| crystal | functional | remark | work of separation [J/m²] |
|---|---|---|---|
| PtCoO2(0001) (R-3m) on a Si(110) (Fd-3m) substrate | ML-r2SCAN+rVV10 | this method failed a lab check | 5.74 |
| R-3c Ba3W2O9(11-20) on P-3m1 BaMg2Bi2(0001) | ML-r2SCAN+rVV10 | this method failed a lab check | 0.73 |
| TaAs(001) (I4_1md) on a Si2N2O(110) (Cmc2_1) substrate | ML-r2SCAN+rVV10 | this method failed a lab check | 2.95 |
| Cmcm NiB(010) on I-42m Cu2WS4(001) | ML-r2SCAN+rVV10 | this method failed a lab check | 0.58 |
| HfB2(0001) (P6/mmm) on a GaSb(110) (F-43m) substrate | ML-r2SCAN+rVV10 | this method failed a lab check | 2.76 |
| In(101) (I4/mmm) on a MnAs(10-10) (P6_3/mmc) substrate | ML-r2SCAN+rVV10 | this method failed a lab check | 1.09 |
| Cmc21 K2S3(110) on P4/nmm NaMgAs(001) | ML-r2SCAN+rVV10 | this method failed a lab check | 0.36 |
| SrMg(111) (Pm-3m) on a RbDyS2(0001) (R-3m) substrate | ML-r2SCAN+rVV10 | this method failed a lab check | 0.16 |